Surrogate-model predictions for known or invented materials.

With ML-r2SCAN+rVV10 with HSE06 band edges, we obtain for the NbGa3(112) [I4/mmm]/silica(110) [I-42d] interface (remark: this method failed a lab check) an n-type Schottky barrier height of 3.38 eV.

Calculations on the (110) surface of Tl2GaN3 (space group Cmc21) with ML-r2SCAN yield a specific surface energy of 1.01 J/m^2.

With ML-r2SCAN, we obtain for a neutral Th monovacancy in rhombohedral BaThP2 (space group R-3m) (Th-rich conditions) a defect formation energy of 7.50 eV.

With ML-r2SCAN, we obtain for Ca2Sc5NbAl3 (space group I222) an estimated bandgap of 0.00 eV.

Calculations on Sc3CoSnIr3O12 (space group I-4m2) with ML-r2SCAN yield a hole mass of 3.04 m_0.

With ML-PBEsol, we obtain for rhombohedral Ca2LaBiO6 (space group R-3) a heat of formation of -2.42 eV/atom.

With ML-r2SCAN+rVV10, we obtain for amorphous Al38La32As30 oxide (remark: a learned potential made the glass) a formation energy of -2.93 eV/atom.

With ML-r2SCAN, we obtain for Si/Pt site exchange in alpha-Pt12Si5 (charge: 0) a formation energy of a close antisite pair of 2.13 eV.

With ML-r2SCAN with HSE06 band edges, we obtain for Cl on O's site in LaNb7O12 (space group P21/c) (in the growth that favours it most) (remark: further charges may be stable) a midgap formation energy of 1.52 eV.

Calculations on a (1 1 -1)-oriented monoclinic Ca2TaN3 surface (space group C2/c) (from the bulk band edges) with ML-HSE06 yield an ionization energy of 3.53 eV.

Calculations on trigonal Li2Ba6NF11 (space group P-3m1) with ML-r2SCAN (remark: without LO-TO splitting) yield an ω_max(Γ) of 512 cm-1.

Calculations on a Mg3Sr gate on a-HfO2 with ML-r2SCAN (remark: a learned potential made the glass) yield a work per unit area to separate the interface without relaxation of 2.09 J/m^2.

With ML-r2SCAN, we obtain for PtSn4 deposited on In2AsP(001) an interface energy E_int of 0.61 J/m^2.

With ML-PBEsol, we obtain for a (0 1 0)-oriented orthorhombic Nb10Al2Cu3 surface (space group I212121) an E_vac − EF of 4.18 eV.

Calculations on Cc Cu2GeS3(010) on I4/mcm Ta5Ge3(110) with ML-r2SCAN+rVV10 (remark: this method failed a lab check) yield a W_sep of 3.02 J/m^2.

With ML-r2SCAN+rVV10, we obtain for non-crystalline Ge-Te-Sb-Se (29 at.% Te, 21 at.% Sb and 14 at.% Se, balance Ge) (remark: a learned potential made the glass) a modulus of elasticity of 29.3 GPa.